triclinic Sr$_2$Sm$_2$(B$_2$O$_5$)(BO$_3$)$_2$ in P-1, (102) facet, from the bulk band edges / ML-r2SCAN (remark: 4f levels left out) / VBM depth below vacuum 6.01 eV
trigonal Ba$_3$CaOs$_2$O$_9$ in P-3m1, (0001) facet, from the bulk band edges / ML-HSE06 / VBM depth below vacuum 2.79 eV
In2ThI6 in P21/c, (10-3) surface, from the bulk band edges / ML-HSE06 / VBM depth below vacuum 6.22 eV
tetragonal SrPb$_4$Se$_5$ in I4/m, (100) facet, from the bulk band edges / ML-HSE06 / VBM depth below vacuum 4.69 eV
trigonal YFeN$_2$ in P3$_1$21, (01-12) facet, from the bulk band edges / ML-HSE06 / VBM depth below vacuum 5.09 eV
orthorhombic BaCaZnSbAs in Cmc2$_1$, (100) facet, from the bulk band edges / ML-r2SCAN+rVV10 / VBM depth below vacuum 3.50 eV
LaGe6N8 in Imm2, (011) surface, from the bulk band edges / ML-HSE06 / VBM depth below vacuum 5.58 eV
BaBiInS4 in C2/m, (100) surface, from the bulk band edges / ML-HSE06 / VBM depth below vacuum 5.98 eV
monoclinic ZnRe$_2$O$_8$ in C2/m, (001) facet, from the bulk band edges / ML-HSE06 / VBM depth below vacuum 9.73 eV
Ba(SCN)2 in C2/c, (021) surface, from the bulk band edges / ML-r2SCAN / VBM depth below vacuum 6.74 eV
Al2TiO5 in Cmcm, (131) surface, from the bulk band edges / ML-HSE06 / VBM depth below vacuum 8.06 eV
tetragonal Sr$_3$Ga$_2$O$_6$ in I4/mmm, (101) facet, from the bulk band edges / ML-HSE06 / VBM depth below vacuum 5.45 eV